ML-r²SCAN gives a-HfO2 with a Nb3Co metal gate, with 4.5 O/nm² at the interface (remark: a learned potential made the glass; this method failed a lab check) a Φm,eff of 4.03 eV. ML-r2SCAN+U gives Na2CuTiO4 (sodium copper titanium oxide) in C2/m a shear modulus G of 66 GPa. ML-HSE06 + SOC gives Al0.3125Ga0.6875N/In0.25Al0.75N, strained to AlN (0001) (remark: this method failed a lab check) a band offset VBM(Al0.3125Ga0.6875N) − VBM(In0.25Al0.75N) of -0.13 eV. ML-r²SCAN gives Sr3RhPt2In3 intermetallic in P-62m a plasma energy of 3.65 eV. ML-r²SCAN gives the (21-30) surface of Pt3Zn2 in P-3m1 a WF of 4.99 eV. ML-r²SCAN predicts that the NaBiZn4O4(BO3)2 (010) surface in Pnma has an E_surf of 0.86 J/m². ML-r²SCAN gives Ba9Ta2NbN9Cl6 in P6_3cm a formation enthalpy of -1.87 eV atom⁻¹. ML-r²SCAN gives Cs3K2RbBr2N4O18 in C2/c a valence-band hole effective mass of 33 m₀. ML-r2SCAN+rVV10 predicts that a film of Sc2Si2O7(110) on Ca2SnO4(101) (remark: this method failed a lab check) has an ideal work of separation (W_sep) of 1.38 J/m². an ML model of a dielectric-dependent hybrid + SOC gives SrTiO3/Sr0.5Pb0.5Sn0.25Ti0.75O3 on K0.5Ag0.5Ta0.75Sb0.25O3(001) (remark: this method failed a lab check) a band offset CBM(Sr0.5Pb0.5Sn0.25Ti0.75O3) − CBM(SrTiO3) of -0.04 eV. ML-DD-RSH-CAM with spin-orbit coupling predicts that Li2SrSe2 (lithium strontium selenide) in P2_1/c has an estimated Eg of 4.32 eV. ML-HSE06 + SOC gives MgS0.5625Te0.4375/Zn0.125Mg0.875S0.375Te0.625, strained to ZnTe (001) (remark: this method failed a lab check) a band offset CBM(Zn0.125Mg0.875S0.375Te0.625) − CBM(MgS0.5625Te0.4375) of -0.10 eV. an ML model of a dielectric-dependent hybrid + SOC gives β-Ga2O3/β-Al1.5Ga0.5O3, strained to β-Al0.5Ga1.5O3 (010) (remark: this method failed a lab check) a band offset CBM(β-Al1.5Ga0.5O3) − CBM(β-Ga2O3) of 1.51 eV. ML-HSEsol gives Cd2Al2Se5 (cadmium aluminum selenide) in Cc a formation enthalpy of -0.88 eV atom⁻¹. ML-GGA-PBEsol gives Sm2Mo2C3 in P21/c a ρ(300 K) of 110 μΩ-cm. ML-HSE06 + SOC gives Si0.09375Ge0.875Sn0.03125/Ge on In0.3125Ga0.6875As(001) (remark: this method failed a lab check) a band offset VBM(Si0.09375Ge0.875Sn0.03125) − VBM(Ge) of -0.03 eV. ML-HSE gives RbMgInAs2 (rubidium magnesium indium arsenide) in Cccm an estimated Eg of 1.46 eV. ML-r2SCAN+rVV10 predicts that a film of Dy2O3(110) on Sb2Te3(0001) (remark: this method failed a lab check) has an ideal work of separation (W_sep) of 0.38 J/m². ML-r2SCAN+rVV10 predicts that a film of ScAl3(100) on Te(10-10) (remark: this method failed a lab check) has an ideal work of separation (W_sep) of 1.57 J/m². ML-r2SCAN+rVV10 gives Sr2Sn6Te4Se7S3 in I-42m (remark: without LO-TO splitting) a highest Γ-point phonon frequency of 315 1/cm. an ML model of a dielectric-dependent hybrid + SOC gives AgNbO3/Ba0.5Pb0.5TiO3 on SrTiO3(001) (remark: this method failed a lab check) a band offset CBM(Ba0.5Pb0.5TiO3) − CBM(AgNbO3) of 0.42 eV. ML-r²SCAN predicts that PdHfF8 (palladium hafnium fluoride) in C2/m has an effective mass of electrons of 2.75 m₀. ML-r²SCAN predicts that amorphous W45Si14B41 (at.%) (remark: a learned potential made the glass) has a formation energy per atom of 0.06 eV atom⁻¹. ML-r2SCAN+rVV10 gives the Sr2BSb2Te2Se (001) surface in P4/nmm a WF of 4.84 eV. ML-r2SCAN+rVV10 gives Fm-3m NaBr(100) on R-3m Ba2NF(10-14) (remark: this method failed a lab check) an ideal work of separation (W_sep) of 0.49 J/m². ML-r2SCAN+rVV10 predicts that K3Li2AlGe2S8 in P1 (remark: without LO-TO splitting) has a highest Γ-point phonon frequency of 490 1/cm. ML-HSE gives RbSrTiTaN4 in P4/nmm an estimated Eg of 1.63 eV. ML-r2SCAN with HSE06's shift gives amorphous Bi2O3–WO3 (44.9 mol% Bi2O3, 55.1 mol% WO3) (remark: a learned potential made the glass; this method failed a lab check) an estimated Tauc-plot optical bandgap of 3.64 eV. ML-r2SCAN with HSE06's shift predicts that amorphous HfO2–SrO–Al2O3 (75.5 mol% HfO2, 22.4 mol% SrO, 2 mol% Al2O3) (remark: a learned potential made the glass; this method failed a lab check) has an estimated Tauc-plot optical bandgap of 5.55 eV. ML-r2SCAN with HSE06 band edges predicts that Si replacing N (Si_{N}) in Ba2VN3 (barium vanadium nitride) in Cmce (remark: further charges may be stable) has a (+/0) charge transition level above the VBM of 0.90 eV. ML-r2SCAN+U gives FeSc2SnO6 (iron scandium tin oxide) in P1 (remark: without LO-TO splitting) a highest Γ-point phonon frequency of 643 1/cm. ML-r2SCAN+rVV10 predicts that amorphous Al52Ta48 oxide (remark: a learned potential made the glass) has a material density of 5.89 g/cm^3.